Machine-learning estimates for possibly hypothetical materials.

Formula & Symmetry & Functional & Hole effective mass mh* [mₑ] \\
\hline
tetragonal Ce₃CrLi₃O₁₆Ti₄ & I4 & ML-r2SCAN+U & 31 \\
tetragonal Cs₃F₇Ir & P4/mbm & ML-r2SCAN & 17 \\
triclinic AgHo₂NaS₂Te₂ & P1̄ & ML-r2SCAN & 0.5 \\
Rb2GaF5 & P4/mmm & ML-r2SCAN & 7 \\